Task: estimate the ML-r²SCAN+rVV10 result for ErSnO3Cl [C2/m].
Answer: calculated density 6.66 g/cm3

Task: estimate the ML-r²SCAN+rVV10 result for Cs2Na2ZnCdI4Br4 [P-1].
Answer: universal elastic anisotropy index 1.24

Q: What does ML-r²SCAN+rVV10 give for a Pnma SrZrO3(010)/P21/c ZrO2(110) stack, fit 2?
A: The minimum distance across the interface d_min is 2.03 Å.

Q: What does ML-r²SCAN with spin–orbit coupling give for Cs12Sr3Tl18I10Br24 [R-3]?
A: The linear-in-k valence-band spin-splitting parameter is 0.0000 eV Å.